Machine-learning estimates, not calculations

When a N self-interstitial adjacent to a Ni interstitial defect (N_i–Ni_i) in wurtzite GaN in P6_3mc, no. 186 is calculated with ML-HSE06, the binding energy (positive if they attract) (between neutral defects) is 0.95 eV.